orthorhombic Ca2SnO4(010) on antifluorite Li2O(111) by ML-r²SCAN+rVV10 with HSE06 band edges => valence band step from Li2O to Ca2SnO4 -0.7 eV
NaLuCu6S8 (Immm) by ML-DFT-HSE06 => estimated bandgap energy 0.0 eV
La3ZrP5 (P63/mcm), neutral lanthanum vacancy, La-rich limit by ML-r²SCAN+rVV10 => formation energy E_f 5.5 eV
La3PdSn3Bi2 (P-62m) by ML-r²SCAN+rVV10 => E_form -0.8 eV/atom
gallium nitride (P63mc), nitrogen vacancy by ML-DD-RSH-CAM (remark: further charges may be stable) => ε(-/0) − Ev 3.8 eV
interface of Na0.5Ag0.5NbO3 with Ba0.5Sr0.5TiO3 on a (001) LSAT substrate by an ML model of a dielectric-dependent hybrid+SOC (remark: this method failed a lab check) => conduction band step from Na0.5Ag0.5NbO3 to Ba0.5Sr0.5TiO3 0.4 eV
amorphous 31.7Sc2O3·34.5SiO2·12.2Ta2O5·21.6TiO2 by an ML model of a learned potential => mass density (ρ) 4.2 g/cm³
Sb (R-3m), dilute V solute by ML-r²SCAN+rVV10 => solution energy relative to the elemental solute 1.0 eV